Estimates, from a fitted model

Columns: ML-estimated forbidden gap [electron-volts]; ML-estimated Debye temperature Θ_D [kelvin]
CsAl5Cd4S12 is 3.43 252
Ni3Mo3W2O16 is 2.13 437
FeIrN3Na2 is 0.58 335
Cs2AgBiBr5.9I0.1 is 2.16 136
Ga0.9Sc0.1TaO4 (P2/c) is 4.68 506
Cs2Zn4Cr6SiO16 is 2.94 445
SrNa2Ge0.05Sn0.95S4 is 3.18 252
AsPOs is 0.96 470